Estimates, from a fitted model

Table. ML-estimated work function [eV].
Cu2Ge: 4.7
VPt5: 5.4
Sr3.4Tb1.6Ge3 (I4/mcm, #140): 2.2
TlBi0.1Sb0.9Se2: 4.9
LaTiCo10.9Fe0.1: 3.8
PbBi1.26Sb0.74Te4: 5.1
Sr2As: 2.5
O0.9N0.1 (P3121, #152): 6.0